non-crystalline Ni–Ti–Zr–N (42 at.% Ni, 39 at.% Ti, 13 at.% Zr and 6 at.% N) was studied in ML-r²SCAN (remark: a learned potential made the glass; the modulus is about 15% above a fully relaxed glass's), where its Young's modulus of elasticity equals 111 GPa.

Within ML-r2SCAN+rVV10, non-crystalline Al0.4Ge0.3Zr0.2Si0.1Ox (remark: a learned potential made the glass) is found to have a Young's modulus of elasticity of 107 GPa.

Within ML-r2SCAN+rVV10, amorphous In62Si21Ni17 oxide (remark: a learned potential made the glass) is found to have a Young's modulus of elasticity of 97 GPa.

Within ML-r2SCAN+rVV10, non-crystalline Sr0.52Zr0.48Ox (remark: a learned potential made the glass) is found to have a Young's modulus of elasticity of 79 GPa.

non-crystalline Zn0.61La0.29Si0.07Zr0.03Ox was studied in ML-r2SCAN+rVV10 (remark: a learned potential made the glass), where its Young's modulus of elasticity equals 82 GPa.

Within ML-r²SCAN, amorphous W39Mo61 (remark: a learned potential made the glass; the modulus is about 15% above a fully relaxed glass's) is found to have a Young's modulus of elasticity of 194 GPa.

Within ML-r2SCAN+rVV10, amorphous Pd65Zr19La16 oxide (remark: a learned potential made the glass) is found to have a Young's modulus of elasticity of 83 GPa.

Within ML-r2SCAN+rVV10, amorphous Ni51Ta49 oxide (remark: a learned potential made the glass) is found to have a Young's modulus of elasticity of 100 GPa.

non-crystalline SiPbOx (Si:Pb = 87:13) was studied in ML-r2SCAN+rVV10 (remark: a learned potential made the glass), where its Young's modulus of elasticity equals 56 GPa.

Within ML-r2SCAN+rVV10, non-crystalline Ge–As–Sb–Te (38 at.% Ge, 11 at.% As, 16 at.% Sb and 35 at.% Te) (remark: a learned potential made the glass) is found to have a Young's modulus of elasticity of 31.9 GPa.

Within ML-r2SCAN+rVV10, non-crystalline boron yttrium oxide (Y/(B+Y) = 0.18) (remark: a learned potential made the glass) is found to have a Young's modulus of elasticity of 61 GPa.

non-crystalline Ge–Te–Se (23 at.% Ge, 50 at.% Te and 27 at.% Se) was studied in ML-r2SCAN+rVV10 (remark: a learned potential made the glass), where its Young's modulus of elasticity equals 17.6 GPa.

Within ML-r2SCAN+rVV10, amorphous Ge45Si14S41 (remark: a learned potential made the glass) is found to have a Young's modulus of elasticity of 40.7 GPa.

amorphous In71Al21Ga8 oxide was studied in ML-r2SCAN+rVV10 (remark: a learned potential made the glass), where its Young's modulus of elasticity equals 113 GPa.

Within ML-r2SCAN+rVV10, non-crystalline TaZrOx (Ta:Zr = 83:17) (remark: a learned potential made the glass) is found to have a Young's modulus of elasticity of 97 GPa.

Within ML-r2SCAN+rVV10, amorphous Ge45Te41S14 (remark: a learned potential made the glass) is found to have a Young's modulus of elasticity of 27.6 GPa.

Within ML-r2SCAN+rVV10, non-crystalline silicon-selenium (30 at.% Si and 70 at.% Se) (remark: a learned potential made the glass) is found to have a Young's modulus of elasticity of 12.0 GPa.

Within ML-r2SCAN+rVV10, non-crystalline Ba0.65Si0.35Ox (remark: a learned potential made the glass) is found to have a Young's modulus of elasticity of 47.7 GPa.

Within ML-r2SCAN+rVV10, amorphous Hf50Ta25Al25 oxide (remark: a learned potential made the glass) is found to have a Young's modulus of elasticity of 136 GPa.

Within ML-r²SCAN, a-Fe–Hf–B (68 at.% Fe, 15 at.% Hf and 17 at.% B) (remark: a learned potential made the glass; the modulus is about 15% above a fully relaxed glass's) is found to have a Young's modulus of elasticity of 151 GPa.

Within ML-r2SCAN+rVV10, non-crystalline silicon yttrium lanthanum zirconium oxynitride (Si0.51Y0.25La0.18Zr0.06O1.343N0.295) (remark: a learned potential made the glass) is found to have a Young's modulus of elasticity of 99 GPa.

non-crystalline silicon niobium oxynitride (Si0.59Nb0.41O0.84N0.91) was studied in ML-r2SCAN+rVV10 (remark: a learned potential made the glass), where its Young's modulus of elasticity equals 134 GPa.

non-crystalline Si–N–O (56 at.% Si, 39 at.% N and 5 at.% O, mass density 2.502 g cm⁻³) was studied in ML-r2SCAN+rVV10 (remark: a learned potential made the glass), where its Young's modulus of elasticity equals 160 GPa.

amorphous Hf24Te8Se68 was studied in ML-r2SCAN+rVV10 (remark: a learned potential made the glass), where its Young's modulus of elasticity equals 32.1 GPa.

Within ML-r2SCAN+rVV10, amorphous Si–C–H (62 at.% Si, 33 at.% C and 5 at.% H, mass density 2.327 g cm⁻³) (remark: a learned potential made the glass) is found to have a Young's modulus of elasticity of 146 GPa.

non-crystalline yttrium aluminum hafnium oxynitride (Y0.46Al0.35Hf0.19O1.082N0.342) was studied in ML-r2SCAN+rVV10 (remark: a learned potential made the glass), where its Young's modulus of elasticity equals 129 GPa.

Within ML-r²SCAN, a-W–La (67 at.% W and 33 at.% La) (remark: a learned potential made the glass; the modulus is about 15% above a fully relaxed glass's) is found to have a Young's modulus of elasticity of 68 GPa.

Within ML-r2SCAN+rVV10, non-crystalline silicon titanium oxynitride (Si0.78Ti0.22O0.8N0.8) (remark: a learned potential made the glass) is found to have a Young's modulus of elasticity of 150 GPa.

Within ML-r2SCAN+rVV10, amorphous Ge53Sb13Se34 (remark: a learned potential made the glass) is found to have a Young's modulus of elasticity of 41.1 GPa.

Within ML-r2SCAN+rVV10, non-crystalline Ta0.44Nb0.29Ti0.14La0.13Ox (remark: a learned potential made the glass) is found to have a Young's modulus of elasticity of 84 GPa.

Within ML-r2SCAN+rVV10, amorphous Si55Ge45 oxide (remark: a learned potential made the glass) is found to have a Young's modulus of elasticity of 56 GPa.

non-crystalline Te0.55Sc0.3Si0.15Ox was studied in ML-r2SCAN+rVV10 (remark: a learned potential made the glass), where its Young's modulus of elasticity equals 57 GPa.